Machine-learned estimates follow: all values approximate what the named method would give, and none is a calculation or measurement. Some random noise has been added.

Our ML-predicted r2SCAN estimate of the segregation energy per dopant atom for H at an interstitial site at the boundary between Si(001) and a film of amorphous Zn0.7Zr0.3O1.3 (remark: an idealized interface; a learned potential made the glass) is -0.8 eV.
At the ML-predicted r2SCAN level, the energy of segregation (dopant at the optimal interface site minus dopant in the semiconductor) for one Ta atom in an interstitial position at the buried interface of amorphous Sc0.9Si0.1O1.55-covered Ge(001) (remark: an idealized interface; a learned potential made the glass) is -6.35 eV.
We report the ML-predicted HSE06 pairing energy (isolated neutral defects minus neutral pair, positive if bound) for a single Te atom replacing O and the C_O substitutional defect in adjacent positions in the TiO2 (P42/mnm) lattice as about 0.5 eV.
Method: ML-predicted r2SCAN+rVV10; property: impurity-modified work of separation; structure: the Ru(0001)-on-lithium niobate-type LiTaO3(10-10) interface carrying 2.1e14 H atoms per square centimetre (remark: this method failed a lab check: a work of adhesion's change between two substrates); value: about 1.3 J/m2.
Method: ML-predicted HSE06; property: incremental interstitial binding energy; structure: a single Al2V defect in germanium with a single Zn interstitial attached (remark: all defects neutral); value: 3.2 eV.
In the case of the Se-on-Si substitution immediately neighbouring interstitial Na in SiGe (F-43m), the binding energy (energy released when two neutral defects form a neutral pair) from ML-predicted HSE06 is 0.54 eV.
